# Predictions of a model fitted to DFT for possibly hypothetical materials

[ML-r²SCAN] Ta0.51Al0.36Si0.13O2.075 glass (remark: a learned potential made the glass): static dielectric constant = 11.1
[ML-r²SCAN] amorphous In67Hf23Si10 oxide (remark: a learned potential made the glass): static dielectric constant = 15.7
[ML-r²SCAN] In0.11Sb0.22S0.67 glass (remark: a learned potential made the glass): static dielectric constant = 17.9
[ML-r²SCAN] amorphous Hf40Y27La21Si12 oxide (remark: a learned potential made the glass): static dielectric constant = 18.5
[ML-r²SCAN] Ag0.39Sc0.25In0.09Te0.27 glass (remark: a learned potential made the glass): static dielectric constant = 20.8
[ML-r²SCAN] Sn0.38Ge0.31W0.2Zn0.11O2.09 glass (remark: a learned potential made the glass): static dielectric constant = 11.1
[ML-r²SCAN] Si0.1As0.45Sb0.09Te0.36 glass (remark: a learned potential made the glass): static dielectric constant = 20.9
[ML-r²SCAN] YTaOxNy glass (Y:Ta = 50:50, O:N = 94:6) (remark: a learned potential made the glass): static dielectric constant = 20.0
[ML-r²SCAN] amorphous Ti82Ca18 oxide (remark: a learned potential made the glass): static dielectric constant = 27.5
[ML-r²SCAN] Si0.39B0.38Hf0.12Zr0.11O1.81 glass (remark: a learned potential made the glass): static dielectric constant = 6.02
[ML-r²SCAN] Si0.75Zn0.14Al0.11O1.805 glass (remark: a learned potential made the glass): static dielectric constant = 4.85
[ML-r²SCAN] Ge0.21Si0.14Te0.2Se0.45 glass (remark: a learned potential made the glass): static dielectric constant = 10.8